ML-r2SCAN predicts that the orthorhombic Sc₂Ti₃Zn₄(001) surface [Pnma] has a vacuum work function of 3.7 eV.

ML-r²SCAN+rVV10 predicts that monoclinic Rb₂Hg₂PtBr₈ [C2/m] has an electron effective mass of 1.1 m₀.